Output of a DFT surrogate for materials that may not exist

- CsNa2BO3 (Pmmn): ML-r²SCAN electron effective mass 0.47 m_0